formula; space group; method; α_V/3 at 300 K [ppm/K]
Fe15Ru; Pm-3m, No. 221; ML-r2SCAN meta-GGA; 11.4